Properties predicted by machine learning for real and hypothetical materials

## Ni₄₅Ta₂₂Ti₃₃ metallic glass
ML-DFT (r2SCAN) results
remark: a learned potential made the glass
formation energy E_f: -0.18 eV/atom

## a-Y₀.₈₈Lu₀.₀₈La₀.₀₄OxNy (N/(N+O) = 0.11)
ML-r2SCAN+rVV10 results
remark: a learned potential made the glass
formation energy E_f: -3.52 eV/atom

## a-In₀.₆₉W₀.₂₄Zn₀.₀₇O₁.₈₂₅
ML-r2SCAN+rVV10 results
remark: a learned potential made the glass
formation energy E_f: -1.93 eV/atom

## a-Te₀.₈₇P₀.₀₆Ge₀.₀₄B₀.₀₃O₂.₀₁₅
ML-r2SCAN+rVV10 results
remark: a learned potential made the glass
formation energy E_f: -1.23 eV/atom

## a-Ti₀.₇₇W₀.₂₃O₂.₂₃
ML-r2SCAN+rVV10 results
remark: a learned potential made the glass
formation energy E_f: -2.98 eV/atom

## amorphous Al52Si36La9Hf3 oxynitride with 46% N
ML-r2SCAN+rVV10 results
remark: a learned potential made the glass
formation energy E_f: -2.28 eV/atom

## a-Al₀.₃Mg₀.₂₈Si₀.₂₇Zr₀.₁₅OxNy (N/(N+O) = 0.77)
ML-r2SCAN+rVV10 results
remark: a learned potential made the glass
formation energy E_f: -1.69 eV/atom

## amorphous Hf64Ti24Si6N6 oxide
ML-r2SCAN+rVV10 results
remark: a learned potential made the glass
formation energy E_f: -3.51 eV/atom

## amorphous Fe54Al43Zr3 oxide
ML-r2SCAN+rVV10 results
remark: a learned potential made the glass
formation energy E_f: -2.66 eV/atom

## amorphous Zn29W27Te37Se7
ML-r2SCAN+rVV10 results
remark: a learned potential made the glass
formation energy E_f: -0.08 eV/atom

## amorphous As23Sb29Se29Te19
ML-r2SCAN+rVV10 results
remark: a learned potential made the glass
formation energy E_f: -0.03 eV/atom

## a-Co₆₉H₃₁ (2.094 g/cc)
ML-r2SCAN+rVV10 results
remark: a learned potential made the glass
formation energy E_f: 0.23 eV/atom